Surrogate-model predictions

estimated HSE06 predicts that Be replacing a Zr atom next to Cd replacing a Zr atom in monoclinic ZrO2 (space group P21/c) (remark: shallow levels aren't counted) has a transition level above valence band (-1/-2) of 1.51 eV.

ML-estimated r2SCAN gives Li on the Si site paired with a Si vacancy [-3] in SiC (space group P63mc) (4H) a migration barrier of 3.38 eV.

ML-HSE06 gives the Hf-on-Ga substitution with the N_i defect as its nearest neighbour in beta-Ga2O3 a binding energy of the neutral pair of 2.31 eV.

estimated HSE06 gives the Lu_Hf substitutional defect next to one Lu atom in place of a host Hf atom in polar orthorhombic HfO2 (remark: shallow levels aren't counted) a transition level above valence band (+2/+1) of 0.38 eV.

estimated HSE06 gives a V_Ga vacancy paired with a Be_i interstitial in wurtzite GaN (remark: shallow levels aren't counted) a transition level above valence band (+2/+1) of 0.02 eV.

estimated HSE06 gives Ni on Si's site next to interstitial vanadium (V, which isn't a vacancy) in diamond cubic Si (space group Fd-3m) a pair binding energy ((Ni(Si)–vanadiumᵢ)[0] from Ni(Si)[-] + vanadiumᵢ[+], positive = bound) of 1.41 eV.

surrogate HSE06 predicts that nitrogen at a carbon site paired with a copper interstitial in diamond (C) (remark: shallow levels aren't counted) has a thermodynamic +2/+1 level above the valence band of 0.94 eV.

ML-predicted HSE06 predicts that the nearest-neighbour pair of Cu at an interstitial site and Ti substituting for Al in α-Al2O3 has a binding energy (positive if they attract) (Ti_Al(+1) + Cu_i(+3) → Ti_Al–Cu_i(+4)) of -1.2 eV.

surrogate HSE06 gives Ba on Ga's site next to Sc on Ga's site in ZB GaAs a E_B (neutral) of 0.09 eV.

ML-HSE06 gives the nearest-neighbour configuration of Li on the Al sublattice and Mo on the Al sublattice in wurtzite AlN (space group P63mc) a complex binding energy with E_F at the valence band's top of 0.05 eV.

ML-HSE06 predicts that Ba(i), q = +2 in SiGe, ordered as zinc blende (the real alloy is random) has a migration enthalpy of 1.71 eV.

ML-predicted r2SCAN gives Mn(i)(+3) in LiTaO3 (rhombohedral) a diffusion barrier of 1.77 eV.

ML-estimated HSE06 gives a complex of Zn substituting for Zr and the Re_Zr substitutional defect at nearest-neighbour separation in HfZrO4 (space group Pc) (an ordered alloy) (remark: shallow levels aren't counted) an energy of the +3/+2 transition below the conduction band bottom of 4.93 eV.